| formula | space group | theory | result |
|---|---|---|---|
| Ca7GeN6 | Pbcn | ML-r²SCAN and r²SCAN+rVV10 | ε_inf 5.42 |
| Ba3PoGeO7 | P-1 | ML-r2SCAN | clamped-ion permittivity ε∞ computed with the r2SCAN functional 3.88 |
| In(TeO3)F | P2_1/c | ML-HSE06 | ε_inf 3.60 |
| TiAg2As6C2O22 | P2_1/c | ML-r2SCAN | clamped-ion permittivity ε∞ computed with the r2SCAN functional 3.36 |
| RbTcPO4·6H2O | Pmn2_1 | ML-HSE06 | ε_inf 2.44 |
| Rb3KAl4F16 | P-4 | ML-HSE06 | ε_inf 1.86 |
| LaVGe2O7 | P2_1/c | ML-HSE06, on the structure from r²SCAN+U | ε_inf 3.63 |
| Cs4CuTa3F22 | P-1 | ML-r2SCAN | clamped-ion permittivity ε∞ computed with the r2SCAN functional 2.26 |
| TiS2 | P-3m1 | ML-r²SCAN and r²SCAN+rVV10 | ε_inf 15.3 |
| Ga8Sn2PbWO20 | F222 | ML-HSE06, on the structure from r²SCAN | ε_inf 4.09 |
| Ba2LaInS5 | Cmc21 | ML-r²SCANh | ε_inf 5.12 |
| Y3InS6 | Cmc2_1 | ML-r2SCAN | ε_inf 6.05 |
| La2Mo2O9 | P-1 | ML-r2SCAN | ε_inf 4.39 |
| CaAc2SnO6 | R3 | ML-HSE06 | ε_inf 3.86 |
| Na2CuPdS3O12 | Amm2 | ML-r2SCAN | ε_inf 2.90 |
| Sc3AuO6 | P-1 | ML-r2SCAN | ε_inf 5.20 |
| RbInUBr6 | P-31c | ML-r²SCAN+U+rVV10 and HSE06 | ε_inf 3.25 |
| Rb2LiPO4 | Cmc21 | ML-r2SCAN | ε_inf 2.44 |
| Ga2AlBSe4 | I-4 | ML-r2SCAN | ε_inf 7.84 |
| SrScAgTe2Se | P3 | ML-HSE06 | ε_inf 8.2 |
| Cu2InAlS4 | I-42m | ML-HSE06 | ε_inf 6.02 |
| yttrium fluorosulfide | P-6m2 | ML-r2SCAN | clamped-ion permittivity ε∞ computed with the r2SCAN functional 5.05 |
| K4V2AgHO8 | P-1 | ML-r2SCAN | clamped-ion permittivity ε∞ computed with the r2SCAN functional 3.09 |
| MgSb2Te4 | Fd-3m | ML-r²SCAN+rVV10 and HSE06 | ε_inf 13.7 |